Rough figures, taken from calculations and perturbed at random.

Approximate r2SCAN puts the binding energy (positive if they attract) (La_Hf(+1) + La_Zr(+1) → La_Hf–La_Zr(+2)) for a pair made of a lanthanum-for-zirconium substitution and a lanthanum-for-hafnium substitution in HfO4Zr (Pc, modeled as an ordered alloy) (remark: the host may rearrange around La_Hf–La_Zr(+2); the host may rearrange around La_Hf(+1); the host may rearrange around La_Zr(+1)) at about 0.7 eV.
Checked the approximate HSE06 + SOC segregation energy from the bulk for B_i in the film of the a-Co0.50Si0.50/Si contact stack (site 1, coordination shell of 2 Co, sample #4) and got 0.4 eV.
Question: For Al- or Ga-site Fe at the Al0.5Ga0.5As-on-GaAs(001) interface (1.56×10¹⁴ cm⁻²), what is the energy relative to the main interface site (in place of Ga, in the first atomic layer of Al0.5Ga0.5As) in approximate r2SCAN? Answer: 0.0 eV.
We report the approximate r2SCAN+rVV10 with HSE06 band edges conduction offset (film less substrate) for the LaSeF(10-10)/CuAlTe2(001) heterointerface as about 1.1 eV.
